Estimated by a model fitted to DFT

We ran surrogate r2SCAN+rVV10 on LaRu2 (111) [Fd-3m] on Dy (0001) [P6_3/mmc] and found that its work of separation (WoS) is 2.7 J m⁻².